Machine-learning estimates, not calculations

When Zn at an In site beside a Sb atom occupying an In site in zinc-blende InP [F-43m] is calculated with ML-predicted HSE06 (remark: shallow levels aren't counted), the +1/0 level relative to the VBM is 1.1 eV. When interstitial Cl next to interstitial Ni in β-Ga2O3 is calculated with estimated HSE06 (remark: shallow levels aren't counted), the ε(0/-1) above the valence band maximum is 3.72 eV. We ran surrogate HSE06 on an extra, interstitial Cu atom paired with an extra, interstitial Na atom in CaF2 [Fm-3m] (remark: shallow levels aren't counted) and found that its ε(+3/+2) referenced to the valence band edge is 2.83 eV. We ran ML-HSE06 on Ca on Si's site next to Te on Si's site in silicon (remark: shallow levels aren't counted) and found that its +2/+1 level, VBM-referenced is 0.16 eV. When the nearest-neighbour configuration of N at an interstitial site and an extra Fe atom between lattice sites in A-type La2O3 is calculated with ML-predicted HSE06 (remark: shallow levels aren't counted), the transition level above valence band (0/-1) is 3.71 eV. We ran estimated HSE06 on the nearest-neighbour pair of Ga substituting for As and C substituting for As in zinc-blende GaAs (remark: shallow levels aren't counted) and found that its -2/-3 thermodynamic level (from VBM) is 1.07 eV. When a Zr_Al substitution beside iron at an aluminum site in 2H-AlN is calculated with estimated HSE06 (remark: shallow levels aren't counted), the energy of the 0/-1 transition above the valence band top is 4.84 eV. We ran estimated HSE06 on the 1NN complex of the Cu_B substitutional defect with one As atom in place of a host B atom in cubic BAs [F-43m] (remark: shallow levels aren't counted) and found that its transition level above valence band (+1/0) is 0.44 eV. When one W atom in place of a host Zr atom next to La at a site normally held by Zr in monoclinic ZrO2 is calculated with ML-estimated HSE06 (remark: shallow levels aren't counted), the +1/0 level, VBM-referenced is 3.17 eV. We ran ML-estimated HSE06 on the N_C substitutional defect paired with Cl at an interstitial site at nearest-neighbour distance in C [Fd-3m] (remark: shallow levels aren't counted) and found that its ε(+2/+1) referenced to the valence band edge is 0.64 eV. When the 1NN complex of one Na atom in place of a host Mg atom with Nb substituting for Mg in rock-salt MgO is calculated with ML-HSE06 (remark: shallow levels aren't counted), the ε(+2/+1) − E_V is 2.95 eV. We ran ML-predicted HSE06 on C on Hf's site next to In on Hf's site in monoclinic HfO2 (remark: shallow levels aren't counted) and found that its -3/-5 ionization level above the VBM is 5.24 eV. We ran ML-estimated HSE06 on a Ga atom occupying an Al site next to S in place of one O atom in θ-Al2O3 (remark: shallow levels aren't counted) and found that its position of the +2/0 level above the VBM is 1.18 eV. We ran surrogate HSE06 on a complex of As on the Si sublattice and a single Ba atom replacing Si at nearest-neighbour separation in zircon (ZrSiO4) (remark: shallow levels aren't counted) and found that its transition level above valence band (+3/+2) is 0.28 eV. When a pair made of an interstitial vanadium atom and an interstitial Li atom in 2H-tungsten(IV) sulfide is calculated with surrogate HSE06 hybrid DFT (remark: shallow levels aren't counted), the transition level above valence band (+3/+2) is 0.22 eV. We ran ML-estimated HSE06 on a complex of a Hf_Ge substitution and Nb on the Ge site in alpha-quartz GeO2 (remark: shallow levels aren't counted) and found that its +1/0 thermodynamic level (from VBM) is 4.5 eV.